Estimated by a model fitted to DFT

| formula | functional | remark | result |
|---|---|---|---|
| PrB6(111)/NbSb2(001) stack | surrogate r²SCAN+rVV10 | - | separation work 2.16 J/m^2 |
| TiAlN2(001) [rock salt (100)]/Hf2Si(101) stack | surrogate r²SCAN+rVV10 | - | separation work 2.22 J/m^2 |
| VN(100)/CuAl(10-1) stack | surrogate r²SCAN+rVV10 | - | separation work 1.35 J/m^2 |
| Ru5Si3(010)/FeCo(110) stack | surrogate r²SCAN+rVV10 | - | separation work 4.3 J/m^2 |
| P-6m2 TaN(10-10) on Pm-3m TbZn(100) | surrogate r²SCAN+rVV10 | - | separation work 3.1 J/m^2 |
| SiC(110) (F-43m)/NaBr(110) stack | surrogate r²SCAN+rVV10 | - | separation work 0.85 J/m^2 |
| ZnGa2Te4(100)/UO3(110) stack | surrogate r²SCAN+rVV10 | - | separation work 0.55 J/m^2 |
| Mg(0001)/BaHfN2(001) stack | surrogate r²SCAN+rVV10 | this method failed a lab check: work of separation | separation work 0.53 J/m^2 |
| OsSb2(010)/BiNbO4(010) stack | surrogate r²SCAN+rVV10 | - | separation work 0.71 J/m^2 |
| Cs(111)/TiRu(110) stack | surrogate r²SCAN+rVV10 | - | separation work 0.98 J/m^2 |
| Hf2Ge(112)/CaO2H2(0001) stack | surrogate r²SCAN+rVV10 | this method failed a lab check: work of separation | separation work 0.93 J/m^2 |
| C2/c Lu2SiO5(10-1) on R-3 CrGeTe3(0001) | surrogate r²SCAN+rVV10 | - | separation work 0.34 J/m^2 |
| La(001) in contact with tetragonal zirconia-type ZrO2(001) | surrogate r²SCAN+rVV10 | this method failed a lab check: a work of adhesion's change between two substrates | ideal work of separation (W_sep) 1.63 J/m^2 |
| Fd-3m Ge(111) on Fm-3m CaO(100) | surrogate r²SCAN+rVV10 | - | separation work 0.8 J/m^2 |
| TiSb2(110)/Ta2O5(100) stack | surrogate r²SCAN+rVV10 | this method failed a lab check: work of separation | separation work 0.97 J/m^2 |
| Cmcm VB(010) on Pm-3m SrMg(100) | surrogate r²SCAN+rVV10 | - | separation work 2.67 J/m^2 |
| TiGe2(001)/PrB6(111) stack | surrogate r²SCAN+rVV10 | - | separation work 1.98 J/m^2 |
| Mg3Sb2(0001)/BeTe(110) stack | surrogate r²SCAN+rVV10 | - | separation work 0.47 J/m^2 |
| Cmcm Zr3AlN(001) on P63/mmc Er(10-10) | surrogate r²SCAN+rVV10 | - | separation work 2.7 J/m^2 |
| Nb3B2(100)/ZrAl3(101) stack | surrogate r²SCAN+rVV10 | - | separation work 3.87 J/m^2 |
| Ti3AlN(110)/LaZn(110) stack | surrogate r²SCAN+rVV10 | - | separation work 2.71 J/m^2 |
| ThN(100)/tetragonal HfO2(001) stack | surrogate r²SCAN+rVV10 | this method failed a lab check: work of separation | separation work 2.37 J/m^2 |
| FePt(101)/Ti3AlC(100) stack | surrogate r²SCAN+rVV10 | - | separation work 3.69 J/m^2 |
| Pm-3m HoHg(100) on Pm-3n Mo3Ge(111) | surrogate r²SCAN+rVV10 | - | separation work 3.64 J/m^2 |
| Hf5Al3N(10-10)/NbGe2(10-10) stack | surrogate r²SCAN+rVV10 | - | separation work 2.92 J/m^2 |
| Al(001) in contact with polar orthorhombic hafnia-type HfO2(100) | surrogate r²SCAN+rVV10 | this method failed a lab check: a work of adhesion's change between two substrates | ideal work of separation (W_sep) 1.14 J/m^2 |
| VN(100)/hexagonal GaN(10-10) stack | surrogate r²SCAN+rVV10 | this method failed a lab check: work of separation | separation work 1.59 J/m^2 |
| Ru5Si3(010)/NbGa3(001) stack | surrogate r²SCAN+rVV10 | - | separation work 3.78 J/m^2 |
| Au(001) in contact with LiF(001) | surrogate r²SCAN+rVV10 | this method failed a lab check: a work of adhesion's change between two substrates | ideal work of separation (W_sep) 0.46 J/m^2 |
| ScSi(010)/TbMg(110) stack | surrogate r²SCAN+rVV10 | - | separation work 1.84 J/m^2 |
| Ta2Si(112)/TiS3(001) stack | surrogate r²SCAN+rVV10 | this method failed a lab check: work of separation | separation work 3.34 J/m^2 |
| In(101) in contact with MoB2(01−12) | surrogate r²SCAN+rVV10 | this method has passed no lab check, and failed one on pairs that react | ideal work of separation (W_sep) 2.3 J/m^2 |